Compound; Space group; Functional; r2SCAN Eg w/ SOC [eV]
ZnTl2Cl8; C2/m, monoclinic; ML-r2SCAN + SOC; 1.99
Tl2KAt3; Immm, orthorhombic; ML-r2SCAN + SOC; 1.63
Hg5FrCl11; C2/m, monoclinic; ML-r2SCAN + SOC; 3.12
K3Li2Tl6AgI12; Imma; ML-r2SCAN + SOC; 2.36
AgGdO2; P21/m; ML-r2SCAN + SOC; 2.52
Ba5Ge3Pb2O10; R-3m, rhombohedral; ML-r2SCAN + SOC; 2.31
CeCs2Br6; P-3m1, trigonal; ML-r2SCAN + SOC; 1.25
SnMgRb2S4; I-42m, tetragonal; ML-r2SCAN + SOC; 3.07
Li6BP(PO4)2; Pm; ML-r2SCAN + SOC; 1.69
MgYKCl6; P312, trigonal; ML-r2SCAN + SOC; 5.77
AlAgTeS; Cc, monoclinic; ML-r2SCAN + SOC; 1.91
KBTiO4; P31c; ML-r2SCAN + SOC; 4.35
sodium digermanate; Pbcn, orthorhombic; ML-r2SCAN + SOC; 3.80
In4SnTe4; Pa-3; ML-r2SCAN + SOC; 0.89
Pd3Bi2MnSO7; Pc, monoclinic; ML-r2SCAN + SOC; 0.48
double perovskite NbCoSr2O6; Fm-3m, cubic; ML-r2SCAN + SOC; 1.64